Throughout this document, values are a machine-learned model's estimates of what the named functional would produce, not calculations or measurements. Some random noise has been added.

For MoO$_{3}$(100) covered first with chlorine at 0.60 monolayer coverage and then with Cu(111) (remark: not checked against measurements), we find the estimated DFT-r2SCAN work of separation after relaxation to be 0.0 J/m².
Note on a complex of a Co interstitial defect and Na on the Ti site in tetragonal strontium titanate: pairing energy for neutral pair from neutral constituents (energy released on pairing) with estimated DFT-HSE06 is 4.2 eV.
For the Ti(0001)/SnO$_{2}$(110) stack with a sheet density of 5.8e14 silicon atoms per cm² between the layers (remark: this method failed a lab check: a work of adhesion's change between two substrates), the relaxed work of separation at the estimated r2SCAN+rVV10 level of theory is 3.7 J/m².
The association energy for neutral pair from neutral constituents (isolated defects minus complex) that estimated DFT-HSE06 assigns to Bi on Ti's site next to P on O's site in rutile TiO2 (P42/mnm) is 3.3 eV.
Within estimated r2SCAN+rVV10, the work of separation (relaxed separated slabs minus the joined interface, per unit area, with the impurity on its preferred side) for Fe(110) on Sc$_{2}$O$_{3}$(110) with 7.3e14 atoms/cm² of magnesium where the two meet (remark: this method failed a lab check: a work of adhesion's change between two substrates) comes to 1.7 J/m².
In this work, the pairing energy for neutral defects (energy cost of separating the pair) for a vacancy of Ge next to Ta on Ge's site in diamond-cubic Ge (Fd-3m) at the estimated DFT-HSE06 level is about 2.1 eV.
We report the estimated DFT-r2SCAN bulk-to-interface transfer energy (dopant energy at the best interface site minus that in the semiconductor) for one titanium atom in an interstitial position located at the Ge(100)/NbB$_{2}$ boundary (remark: an idealized interface) as -3.26 eV.
For reference, the estimated DFT-r2SCAN solute segregation energy (energy with the dopant at its preferred interface site less that with it in the semiconductor) for one carbon atom in place of a host Si atom at the boundary between Si(111) and a film of VN (remark: an idealized interface) is -0.7 eV.
Our estimated DFT-HSE06 estimate of the pairing energy (> 0 is attractive) for neutral pair from neutral constituents for the Ba_Y-V_O associate in C-type Y2O3 is 5.0 eV.
Note that the estimated DFT-r2SCAN bulk-to-interface transfer energy (dopant energy at the best interface site minus that in the semiconductor) for the beryllium-on-Si substitution at the interface of Si(111) with an overlayer of Sr (remark: an idealized interface) is -1.8 eV.
